Estimates, from a fitted model

# ML-estimated second-order elastic constant C44 [GPa]; ML-estimated incompressibility [GPa]; ML-estimated Debye characteristic temperature [K]; ML-estimated hardness [gigapascals]
SiZn2 | 53 77 413 6.0
I7Li3Pt | 9.1 16 129 0.8
Pt0.31Rh0.69 | 156 270 408 1.0
Ba4Br3ClH4 | 19.4 31 214 1.4
Cl4Mn | 6.0 13 188 1.2
Zr(CrO4)2 | 33.9 53 368 4.9
F4RbTb | 23.0 55 289 1.7
B2Cr2PtY (I4/mmm, No. 139) | 99 180 455 12
TiAs2 | 67 120 442 6.6
CdF10Sn3 | 13.3 32 214 2.2
GaSe0.92Te0.08 | 11.4 35 214 1.7
NaYH2S2O9 | 22.8 47 394 2.5
Fe2MnSe4 | 30.6 35 215 1.7
Ba3H6O10Pt2 | 20.3 59 272 3.5
Sn0.2Al0.8PPt5 | 68 220 265 3.8
Rb3Ho2Ge2H3O10 | 26.7 63 328 3.9
F2 (P63/mmc, No. 194) | 1.35 3.9 156 0.53
Ba3Dy2Cl12 | 12.2 33 213 0.8
PPd | 48.5 140 295 6.1
Fm-3m Cs2LiBiCl6 | 10.2 21 171 0.75
CaF4Rb2 | 13.1 38 292 0.8
Bi0.95N0.05 | 12.9 36 118 0.27
Fe0.47Co0.53 | 130 190 482 2.6
Ba0.01Eu0.99Te | 15.9 40 187 1.4
Cu0.97Au0.03 | 75 140 333 2.5
AgBr9Cd2Cs4 | 5.3 14 116 0.60
Y0.99Gd0.01Si1.67 | 61 90 450 6.5
Si0.5Al0.5 | 37.2 80 504 5.4
Al0.63Sc0.37N | 110 160 743 15
copper metastannate | 43.9 90 393 6.5
P63/mmc Ge1.078O0.022Pt | 65 170 260 4.4
S3P7 | 6.8 12 232 1.6